# Approximate values from a learned model for real and hypothetical materials (not first-principles results)

We ran ML-r2SCAN+rVV10 with HSE06 band edges on Re(0001)/α-silicon nitride-structured Si₃N₄(10−10) and found that its electron Schottky barrier is 3.90 eV.